Estimated by a model fitted to DFT

## R-3m NiBr2(0001) on P63mc ZnO(0001)B
surrogate r2SCAN+rVV10 results
ideal work of separation: 0.5 J/m^2